Surrogate-model predictions

Compound  Theory  Remark  Work of separation [J/m²]
AgGaS2(110) covered by Cr3C(011)  ML-r2SCAN+rVV10  this method failed a lab check: work of separation  2.85
Ag3PSe4(110) covered by Ni2In3(10-10)  ML-r2SCAN+rVV10  this method failed a lab check: work of separation  1.1
Si(111) covered by Gd3BiO3(20-1)  ML-r2SCAN+rVV10  -  2.37
CoGe(100) covered by Mo3B2(100)  ML-r2SCAN+rVV10  -  4.19
Si(100) covered by Cu2ZnSnSe4(100)  ML-r2SCAN+rVV10  -  1.76
TiCoSb(100) covered by Ag(110)  ML-r2SCAN+rVV10  this method failed a lab check: work of separation  1.94
Ti3SiC2(10-12) covered by TaC(100)  ML-r2SCAN+rVV10  -  3.09
Bi2Al4O9(010) covered by ZrGeTe4(010)  ML-r2SCAN+rVV10  -  0.19
TbN(100) covered by SrCaSn(100)  ML-r2SCAN+rVV10  -  0.82
AgI(110) covered by YH2(110)  ML-r2SCAN+rVV10  this method failed a lab check: work of separation  1.18
Pnma NiGe(011) on C2/m Hf2Te(100)  ML-r2SCAN+rVV10  -  1.9
P6/mmm ThIr5(0001) on P4/nmm BaHCl(001)  ML-r2SCAN+rVV10  this method failed a lab check: work of separation  0.83
HfH2(101) covered by NbP(001)  ML-r2SCAN+rVV10  -  3.09
Pd3B(110) covered by BaNb4O6(001)  ML-r2SCAN+rVV10  -  1.55
I41md TaAs(103) on Im-3m Fe(100)  ML-r2SCAN+rVV10  -  3.24
HfGe2(001) covered by TiSi2(111) (Fddd)  ML-r2SCAN+rVV10  -  1.85
AcOBr(001) covered by Cs2GeF6(110)  ML-r2SCAN+rVV10  -  0.33
BaPd(010) covered by Zr3O(11-23)  ML-r2SCAN+rVV10  -  1.84
BaO2H2(001) covered by Nd2O3(0001)  ML-r2SCAN+rVV10  -  1.02
CaGa2As2(10-14) covered by K(100)  ML-r2SCAN+rVV10  this method failed a lab check: work of separation  0.59
TmIn3(110) covered by YCu5(11-21)  ML-r2SCAN+rVV10  -  2.45
Ag(001)/GaN(10−10)  ML-r2SCAN+rVV10  this method failed its lab check  1.37
CuZn(110)/Sc2Si2O7(110)  ML-r2SCAN+rVV10  this method failed a lab check: a work of adhesion's change between two substrates  0.73
Ag(001)/LaAlO3(11−20)  ML-r2SCAN+rVV10  this method failed a lab check: a work of adhesion's change between two substrates  0.81